# Learned estimates of DFT results for possibly hypothetical materials (not simulated directly)

When Os₅Si₄ (No. 166) is calculated with ML-r2SCAN, the predicted band gap Eg is 0.00 eV.
When Ti3Nb2Zn3 (P-62m) is calculated with ML-r2SCAN, the predicted band gap Eg is 0.00 eV.
When ScPd₆O₈ (No. 225) is calculated with ML-r2SCAN, the predicted band gap Eg is 0.00 eV.
When In₂Ta₉Zr₆Na₆S₃₀ (No. 123) is calculated with ML-r2SCAN, the predicted band gap Eg is 0.00 eV.
When Lu3Pt2Zn9 (Immm) is calculated with ML-r2SCAN, the predicted band gap Eg is 0.00 eV.
When Sn₃Rh₄Te (No. 6) is calculated with ML-r2SCAN, the predicted band gap Eg is 0.00 eV.
When SnGePt2Se4S4 (P-1) is calculated with ML-r2SCAN, the predicted band gap Eg is 1.01 eV.
We ran ML-r2SCAN on Bi₂AgSe₃Cl (No. 11) and found that its predicted band gap Eg is 0.86 eV.
When AlLaB₅ (No. 99) is calculated with ML-r2SCAN, the predicted band gap Eg is 0.00 eV.
We ran ML-r²SCAN+D4 on Nb₂ON₂F (No. 69) and found that its predicted band gap Eg is 0.00 eV.
When Cs₂RbSi₄ (No. 139) is calculated with ML-PBEsol, the predicted band gap Eg is 0.12 eV.
When Au₈InZn₅Al₃ (No. 65) is calculated with ML-r2SCAN, the predicted band gap Eg is 0.00 eV.
When Zn₈O₁₃ (No. 148) is calculated with ML-r²SCAN+U+rVV10, the predicted band gap Eg is 1.85 eV.
We ran ML-r²SCAN+rVV10 on Rb2BaPaS4 (P2/m) and found that its predicted band gap Eg is 0.64 eV.
When Ca2MnCu4Ti3 (P-4m2) is calculated with ML-r2SCAN, the predicted band gap Eg is 0.00 eV.
We ran ML-r2SCAN on In₈KAs₇Te₂ (No. 166) and found that its predicted band gap Eg is 0.00 eV.